Estimated by a model fitted to DFT

According to ML-predicted r2SCAN+rVV10, the hexagonal Tl(10-11)/orthorhombic OsSb2(101) interface (remark: this method failed a lab check: work of separation) has a work of separation of 1.38 J/m2.
According to ML-predicted r2SCAN+rVV10, the cubic Mo(100)/tetragonal TiH2(101) interface has a work of separation of 3.61 J/m2.
According to ML-predicted r2SCAN+rVV10, Pbcn V2C(110) on P4/mmm TaRu(101) has a work of separation of 4.54 J/m2.
At the ML-predicted r2SCAN+rVV10 level, the trigonal Ni2In3(0001)/cubic GaN(100) interface (remark: this method failed a lab check: work of separation) shows a work of separation of 2.89 J/m2.